Estimated by a model fitted to DFT

- tetragonal zirconium(IV) oxide, diffusion of interstitial molybdenum, q=+1: ML-hybrid DFT (HSE06) migration barrier 2.05 eV
- m-hafnium(IV) oxide, tantalum-boron pair (Ta_Hf–B_Hf): ML-hybrid DFT (HSE06) (remark: shallow levels aren't counted) transition level ε(2-/3-) measured down from the CBM 0.28 eV
- 4H-carborundum (P6₃mc, No. 186), scandium-gallium pair (Sc_Si–Ga_C): ML-hybrid DFT (HSE06) (remark: shallow levels aren't counted) transition level ε(1-/2-) measured from the VBM 2.27 eV
- β-gallium sesquioxide, diffusion of interstitial carbon, q=+2: ML-predicted DFT (r2SCAN) migration barrier 1.17 eV
- aluminium nitride, iron-tellurium pair (Feᵢ–Te_N): surrogate hybrid DFT (HSE06) binding energy (energy cost of separating the pair) for (Te_N-Feᵢ)[2+] formed from Te_N[1+] + Feᵢ[1+] -0.34 eV
- gallium mononitride, sodium-carbon pair (Na_Ga–C_Ga): surrogate hybrid DFT (HSE06) (remark: shallow levels aren't counted) transition level ε(2+/1+) measured down from the CBM 3.18 eV
- cubic Y2O3 (Ia-3), Mg on Y's site next to Te on O's site: ML-hybrid DFT (HSE06) binding energy (energy cost of separating the pair) for (Mg_Y-Te_O)[4+] formed from Mg_Y[1+] + Te_O[3+] 2.66 eV
- magnesium monoxide, diffusion of interstitial carbon, q=-2: ML-estimated hybrid DFT (HSE06) migration barrier 2.28 eV
- hafnium zirconate (Pc, No. 7), vacancy-yttrium pair (V_Zr–Y_Zr), ordered alloy: estimated hybrid DFT (HSE06) binding energy (energy cost of separating the pair) for (Y_Zr-V_Zr)[0] formed from Y_Zr[0] + V_Zr[0] 0.87 eV
- gallium monoarsenide, diffusion of interstitial iron, q=+2: surrogate DFT (r2SCAN) migration barrier 0.57 eV
- 2H-moly disulfide (P6₃/mmc, No. 194), molybdenum-chlorine pair (Moᵢ–Cl_S): surrogate hybrid DFT (HSE06) (remark: shallow levels aren't counted) transition level ε(2+/1+) measured from the VBM 0.38 eV
- hafnium(IV) silicate (I4₁/amd, No. 141), molybdenum-carbon pair (Mo_Hf–C_O): ML-hybrid DFT (HSE06) binding energy (energy cost of separating the pair) for Fermi energy at mid-gap 2.01 eV
- indium monophosphide, lithium-tin pair (Liᵢ–Sn_In): ML-predicted hybrid DFT (HSE06) binding energy (energy cost of separating the pair) for (Sn_In-Liᵢ)[2+] formed from Sn_In[1+] + Liᵢ[1+] -0.35 eV
- tetragonal tin(II) oxide, diffusion of interstitial titanium, q=+2: ML-estimated DFT (r2SCAN) migration barrier 1.05 eV
- 2H-tungsten(IV) selenide (P6₃/mmc, No. 194), chlorine-gallium pair (Clᵢ–Ga_Se): ML-predicted hybrid DFT (HSE06) binding energy (energy cost of separating the pair) for (Ga_Se-Clᵢ)[1+] formed from Ga_Se[0] + Clᵢ[1+] 0.82 eV
- alpha-quartz SiO2 (P3221), N on O's site next to Te on O's site: estimated hybrid DFT (HSE06) binding energy (energy cost of separating the pair) for neutral pair from neutral constituents 0.73 eV
- theta-aluminum(III) oxide, copper-rhenium pair (Cuᵢ–Re_Al): estimated hybrid DFT (HSE06) (remark: shallow levels aren't counted) transition level ε(0/1-) measured down from the CBM 0.4 eV
- rhombohedral lanthanum aluminium oxide, zirconium-sulfur pair (Zr_Al–S_O): ML-estimated hybrid DFT (HSE06) binding energy (energy cost of separating the pair) for (S_O-Zr_Al)[5+] formed from S_O[4+] + Zr_Al[1+] -0.47 eV
- bixbyite diindium trioxide, magnesium-beryllium pair (Mg_In–Be_In): ML-predicted hybrid DFT (HSE06) binding energy (energy cost of separating the pair) for (Be_In-Mg_In)[1-] formed from Be_In[0] + Mg_In[1-] 0.21 eV
- gallium(III) antimonide, vacancy-selenium pair (V_Sb–Se_Sb): estimated hybrid DFT (HSE06) binding energy (energy cost of separating the pair) for (Se_Sb-V_Sb)[2+] formed from Se_Sb[1+] + V_Sb[1+] 0.04 eV
- diamond (carbon), lithium-potassium pair (Liᵢ–Kᵢ): estimated hybrid DFT (HSE06) binding energy (energy cost of separating the pair) for (Kᵢ-Liᵢ)[0] formed from Kᵢ[1+] + Liᵢ[1-] 2.65 eV